Surrogate-model predictions

Compound; Symmetry; System; Method; Result
zinc-blende AlAs; -; mobile interstitial Ni carrying total charge +2; surrogate HSE06; hopping barrier for long-range diffusion 0.84 eV
In2O3; Ia-3; Ni on interstitial sites with charge +1, bixbyite; surrogate r2SCAN; migration barrier 0.61 eV
Al2O3; -; interstitial As in charge state +3, corundum; estimated r2SCAN; energy barrier for diffusion (excluding formation) 2.91 eV
ZrO2; P21/c; iron hopping via vacancies, monoclinic, on Zr's site, paired with a vacancy of Zr, charge -3; ML-estimated r2SCAN; migration barrier 2.73 eV
C; Fd-3m; vacancy-mediated scandium diffusion, diamond-cubic, on C's site, paired with a vacancy of C, charge -1; estimated r2SCAN; diffusion barrier 9.03 eV
ZrSiO4; -; interstitial Br atom in the -1 charge state, zircon-type; ML-r2SCAN; diffusion barrier 0.2 eV
Si2N2O; -; Bi_i, q = +1, orthorhombic; ML-estimated r2SCAN; migration barrier 0.93 eV
Ge; Fd-3m; Cd_Ge with a neighbouring V_Ge, q = +2, diamond-cubic; ML-HSE06; long-range migration barrier 1.14 eV